Surrogate-model predictions

[ML-estimated r²SCAN+rVV10] Pnnm RuSb2(110) on Pnma CaSnO3(100): W_sep = 0.95 J m-2
[ML-estimated r²SCAN+rVV10] hexagonal BaTiSi3O9 (0001) with a hexagonal La (0001) overlayer (remark: this method failed a lab check: work of separation): W_sep = 1.82 J m-2
[ML-estimated r²SCAN+rVV10] R-3m Th3N4(0001) on P-3m1 La2O3(0001): W_sep = 2.23 J m-2
[ML-estimated r²SCAN+rVV10] tetragonal BaHI (001) with a cubic PdGa (100) overlayer (remark: this method failed a lab check: work of separation): W_sep = 0.5 J m-2
[ML-estimated r²SCAN+rVV10] tetragonal Si3Ge (110) [diamond structure (100)] with an orthorhombic CrB4 (100) overlayer (remark: this method failed a lab check: work of separation): W_sep = 4.12 J m-2
[ML-estimated r²SCAN+rVV10] cubic CdO (100) with a cubic Li (100) overlayer (remark: this method failed a lab check: work of separation): W_sep = 1.8 J m-2
[ML-estimated r²SCAN+rVV10] orthorhombic ZrSi (010) with a hexagonal Sm (0001) overlayer: W_sep = 2.64 J m-2
[ML-estimated r²SCAN+rVV10] Pm-3m TbZn(110) on F-43m ZnSe(110) (remark: this method failed a lab check: work of separation): W_sep = 1.58 J m-2
[ML-estimated r²SCAN+rVV10] cubic Na2O (110) with a cubic Au (111) overlayer (remark: this method failed a lab check: work of separation): W_sep = 1 J m-2
[ML-estimated r²SCAN+rVV10] Cu3Au(111) on CaTiO3(100) (orthorhombic perovskite structure) (remark: this method failed a lab check: a work of adhesion's change between two substrates): W_sep = 0.83 J m-2
[ML-estimated r²SCAN+rVV10] tetragonal Mo3B2 (100) with a trigonal Ti2O (01-11) overlayer: W_sep = 4.11 J m-2
[ML-estimated r²SCAN+rVV10] orthorhombic In4Se3 (010) with a cubic Co (111) overlayer (remark: this method failed a lab check: work of separation): W_sep = 0.91 J m-2
[ML-estimated r²SCAN+rVV10] cubic HfC (100) with a tetragonal MoO2 (100) overlayer: W_sep = 1.35 J m-2
[ML-estimated r²SCAN+rVV10] Cmcm Zr3AlN(010) on R-3c LaAlO3(11-20) (remark: this method failed a lab check: work of separation): W_sep = 2.31 J m-2
[ML-estimated r²SCAN+rVV10] orthorhombic Sr3As4 (110) with a tetragonal AlInAs2 (001) [zincblende (100)] overlayer: W_sep = 0.95 J m-2
[ML-estimated r²SCAN+rVV10] tetragonal CuGaS2 (101) with an orthorhombic Nb2C (201) overlayer (remark: this method failed a lab check: work of separation): W_sep = 2.28 J m-2
[ML-estimated r²SCAN+rVV10] Fd-3m PrMg2(110) on I-42m Cu2HgSiTe4(110) (remark: this method failed a lab check: work of separation): W_sep = 2.18 J m-2
[ML-estimated r²SCAN+rVV10] tetragonal Bi2O2Se (101) with a rhombohedral Bi4Se3 (0001) overlayer (remark: this method failed a lab check: work of separation): W_sep = 0.35 J m-2
[ML-estimated r²SCAN+rVV10] R-3m Ba2NF(10-14) on F-43m CdS(110): W_sep = 0.92 J m-2
[ML-estimated r²SCAN+rVV10] P-62m Pd2Si(10-10) on Fm-3m Rb2PbCl6(111) (remark: this method failed a lab check: work of separation): W_sep = 1.41 J m-2
[ML-estimated r²SCAN+rVV10] R-3 YI3(0001) on P-3m1 BaMg2P2(0001): W_sep = 0.27 J m-2
[ML-estimated r²SCAN+rVV10] rhombohedral RbLuSe2 (10-14) with an orthorhombic CuTe (001) overlayer (remark: this method failed a lab check: work of separation): W_sep = 0.36 J m-2
[ML-estimated r²SCAN+rVV10] orthorhombic BiInO3 (110) with a tetragonal SrNb4O6 (001) overlayer (remark: this method failed a lab check: work of separation): W_sep = 1.15 J m-2
[ML-estimated r²SCAN+rVV10] cubic TmIn3 (110) with a cubic LiGa (110) overlayer: W_sep = 1.69 J m-2